Estimates from a network trained on simulations for materials that may not exist (not first-principles results):

[ML-DFT-r2SCAN] Hf4InAlN2 [P-6m2]: Young's modulus (Y) = 268 GPa
[ML-DFT-r2SCAN] tetragonal Mo3N4P2RbSe [P4/mmm]: Young's modulus (Y) = 106 GPa
[ML-r²SCAN+rVV10] rhombohedral AgCl6Cs2La [R3c]: Young's modulus (Y) = 21 GPa
[ML-DFT-r2SCAN] SrPt2As2 [P4/nmm]: Young's modulus (Y) = 73 GPa
[ML-r²SCAN+rVV10] YSbSe [P4/nmm]: Young's modulus (Y) = 111 GPa
[ML-DFT-r2SCAN] HfZrBiP [P63mc]: Young's modulus (Y) = 173 GPa
[ML-DFT-r2SCAN] orthorhombic CoMnNb2Si2 [Pmc21]: Young's modulus (Y) = 290 GPa
[ML-DFT-r2SCAN] trigonal CrV5 [P-3m1]: Young's modulus (Y) = 122 GPa
[ML-DFT-r2SCAN] Li13As4N10Cl3 [Fm-3m]: Young's modulus (Y) = 99 GPa
[ML-DFT-r2SCAN] hexagonal MnN3Sc3 [P63/m]: Young's modulus (Y) = 256 GPa
[ML-r²SCAN+rVV10] monoclinic Br6ErTl3 [P21/c]: Young's modulus (Y) = 19 GPa
[ML-r²SCAN+D4] monoclinic AgCrTe4 [P2/m]: Young's modulus (Y) = 51 GPa
[ML-DFT-PBEsol] tetragonal AlBN4Y2 [I-4]: Young's modulus (Y) = 180 GPa
[ML-DFT-r2SCAN] TcPd7Au24Cl32 [I4/mmm]: Young's modulus (Y) = 24 GPa
[ML-DFT-r2SCAN] PrAlAsH [Pmm2]: Young's modulus (Y) = 127 GPa
[ML-r²SCAN+rVV10] orthorhombic BaCe4N6 [Cmcm]: Young's modulus (Y) = 144 GPa
[ML-DFT-PBEsol] W7N5 [Pnma]: Young's modulus (Y) = 505 GPa
[ML-r²SCAN+U] monoclinic F5LuNi [C2/c]: Young's modulus (Y) = 114 GPa
[ML-r²SCAN+rVV10] Y2FeCo [R3m]: Young's modulus (Y) = 62 GPa
[ML-DFT-r2SCAN] orthorhombic OSe8Tb6 [Cmmm]: Young's modulus (Y) = 78 GPa
[ML-DFT-r2SCAN] tetragonal Ca4Hf4KSi [P4mm]: Young's modulus (Y) = 48 GPa
[ML-DFT-r2SCAN] Ti2ZnInCo2Pt2 [F-43m]: Young's modulus (Y) = 185 GPa
[ML-DFT-r2SCAN] hexagonal C2SiSnTi4 [P-6m2]: Young's modulus (Y) = 276 GPa
[ML-r²SCAN+rVV10] triclinic chromium tritelluride [P-1]: Young's modulus (Y) = 34 GPa